Machine-learning estimates for materials that may not exist (not first-principles results):

Calculations on La and Mg on each other's sites in La4MgMo (space group F-43m) (charge: 0) with ML-DFT-r2SCAN yield an energy to exchange two nearby atoms of 0.63 eV.